Surrogate-model predictions

formula  functional  remark  work of separation [J m-2]
BAs(100) [F-43m] grown on Ba2ZnAs2(010) [Ibam]  ML-predicted r2SCAN+rVV10  -  1.35
HfN(100) [Fm-3m] grown on CdO(100) [Fm-3m]  ML-predicted r2SCAN+rVV10  this method failed a lab check: work of separation  3.38